Machine-learning estimates, not calculations

* P42/mnm RuO2(100) on Pm-3m TiRe(111): ML-r2SCAN+rVV10 ideal work of separation 5.21 J m-2
* Nb₃Te₄(101̄0) (P6₃/m)/copper indium diselenide (103) (I4̄2d) interface: ML-r2SCAN+rVV10 (remark: this method failed a lab check: work of separation) ideal work of separation 1.08 J m-2
* cobalt disilicide (111) (Fm3̄m)/SrCuAs(101̄2) (P6₃/mmc) interface: ML-r2SCAN+rVV10 (remark: this method failed a lab check: work of separation) ideal work of separation 1.6 J m-2
* Pd(111) on YAlO3(100) (orthorhombic perovskite structure): ML-r2SCAN+rVV10 (remark: this method failed a lab check: a work of adhesion's change between two substrates) ideal work of separation 1.42 J m-2
* NbIr₃(110) (Pm3̄m)/TaMoN(001) (P4/nmm) interface: ML-r2SCAN+rVV10 ideal work of separation 2.99 J m-2
* gold(001)–V-terminated vanadium aluminum carbide (0001) interface: ML-r2SCAN+rVV10 (remark: this method has passed no lab check, and failed one on pairs that react) ideal work of separation 4.11 J m-2
* yttrium disilicide (101̄0) (P6/mmm)/HoRh(100) (Pm3̄m) interface: ML-r2SCAN+rVV10 ideal work of separation 4.02 J m-2
* titanium(101̄1) (P6₃/mmc)/aluminum nitride (101̄0) (P6₃mc) interface: ML-r2SCAN+rVV10 (remark: this method failed a lab check: work of separation) ideal work of separation 3.47 J m-2